These calculated values have been blurred a little, so none is exact

[approximate HSE06] InGaZnO4 (space group P2/m), Sn on Ga's site next to a vacancy of Ga, an ordered alloy (remark: the host may rearrange around Sn_Ga–v_Ga(+1); the host may rearrange around v_Ga(0); v_Ga can rearrange into a lower defect): complex binding energy for (Sn_Ga-V_Ga)• from Sn_Ga• + V_Ga× (positive means attraction) = 0.27 eV
[approximate HSE06] wurtzite AlN (space group P6_3mc), complex formed by a zirconium atom occupying an aluminum lattice site and a nitrogen interstitial: complex binding energy for (Zr_Al-N_i)•• from Zr_Al• + N_i• (positive means attraction) = -0.63 eV